Source of all values: a machine-learned model estimating the named method's output, not calculations or measurements. Some random noise has been added.

The estimated r2SCAN number for the film-substrate work of separation (including relaxation, with the impurity remaining on the surface where it is more stable) of Ca(001) bonded to WC-terminated W2C(110) (ζ-Fe2N type) with 0.50 ML of S in between (remark: not checked against measurements) is about 2.2 J m-2.
Modelling the N interstitial next to a Sb atom occupying a W lattice site in 2H-WS2 with estimated HSE06, one finds that the E_b (neutral pair from neutral constituents, isolated defects minus complex) is 0.7 eV.
In this work, the relaxed work of separation for W(110)/SiO2(0001) (quartz structure) with 7.3 atoms of S per square nanometre between film and substrate (remark: not checked against measurements) at the estimated r2SCAN level is 0.0 J m-2.
According to estimated HSE06, the E_bind (> 0 is attractive) for neutral defects for a substitutional tin dopant paired with a substitutional vanadium dopant in Ge equals 0.5 eV.
Density functional theory with estimated r2SCAN+rVV10 puts the relaxed work of separation (impurity left on the energetically preferred surface) for the TiN(001)/NbB(010) (CrB type) junction incorporating Cl impurities at 9.6e14 cm⁻² (remark: this method has passed no lab check, and failed one on pairs that react) at about 0.86 J m-2.
Here the binding energy (positive if they attract) (between neutral defects) for a Co(Ge)-Co(Si) pair in zincblende Si0.5Ge0.5 (F-43m, an ordered alloy) is given by estimated HSE06 as 0.3 eV.
The short answer is that the estimated HSE06 binding energy Eb for neutral defects (energy released on pairing) for the vacancy-Br pair (VSc–BrO) in cubic scandium oxide is 6.5 eV.
